Machine-learning estimates, not calculations

compound & theory & remark & work of separation (WoS) [J/m2] \\
\hline
Fm-3m TiC(100) deposited on Cc Cu$_2$GeSe$_3$(010) & ML-estimated r2SCAN+rVV10 & this method failed a lab check: work of separation & 1.04 \\